crystal  symmetry  method  result
Na<sub>3</sub>BS<sub>3</sub>  C2/c  ML-r²SCAN  F<sub>vib</sub>(298 K) -3 meV per atom
Sc13Co3CuRu2Au7  P1  ML-r²SCAN  R at λ = 550 nm 46 %
Cu<sub>2</sub>Mg<sub>7</sub>CaLi<sub>7</sub>  Pmmm  ML-r²SCAN  daylight transmittance of a 10 nm film 44 %
Ge<sub>17</sub>Na<sub>13</sub>BrO<sub>2</sub>  P2<sub>1</sub>  ML-r²SCAN+rVV10  DOS effective mass m*<sub>DOS</sub> (holes) 3.2 mₑ
Ni<sub>6</sub>MnTe<sub>2</sub>O<sub>12</sub>  Imma  ML-r²SCAN+U  estimated logarithmic volume derivative of the minimum direct bandgap 0.2 eV
monoclinic BiO<sub>2</sub>(001)/cubic BaSnO<sub>3</sub>(100)  -  ML-r²SCAN+rVV10  d<sub>min</sub> (film–substrate) 2.0 Å
Sr<sub>16</sub>AgLa<sub>2</sub>  R3m  ML-r²SCAN  E<sub>coh</sub> per atom 2.0 eV/atom
KRbB<sub>8</sub>O<sub>12</sub>F<sub>2</sub>  P1  ML-r²SCAN shifted to the HSE06 gap  photovoltaic efficiency limit of a 0.5 μm film from direct optical transitions 0 %